Estimated by a model fitted to DFT

With surrogate r2SCAN+rVV10, we obtain for a fluorite-type DyH2(111)/hcp Er(0001) stack a work of separation (WoS) of 2.13 J/m2.